According to ML-r2SCAN with HSE06 band edges, interstitial H in SrO3 in Aea2 (remark: further charges may be stable) has a transition level above valence band (0/-1) of 1.39 eV.

According to ML-r²SCAN, the (121) surface plane of LuIrCu in Imma has a work function of 3.86 eV.

At the ML-r²SCAN level, Ta$_7$TiB$_9$C$_{11}$ in I$\bar{4}$ shows a formation energy of -0.39 eV/atom.

At the ML-HSE06 level, sodium tetrachlorocobaltate(II) (Na$_2$CoCl$_4$) in Cm shows an electronic permittivity of 2.57.

At the ML-r²SCAN level, W on Ge(111) shows an interface energy of 1.81 J/m².

At the ML-r²SCAN level, WCo2 in Pnnm shows a mean linear thermal expansion at 300 K of 8.0 ppm/K.

According to ML-r2SCAN+rVV10, MoSeS$_3$Cl in P$\bar{1}$ has a mean electron effective mass of 1.14 m_e.

According to ML-r2SCAN+rVV10, Ca(001) deposited on Pd$_2$Si(0001) (remark: this method failed a lab check) has a work of separation of 2.34 J/m².